* Cs2SnTe3 [P-1]: ML-r2SCAN+rVV10 electron effective mass 1.25 m_e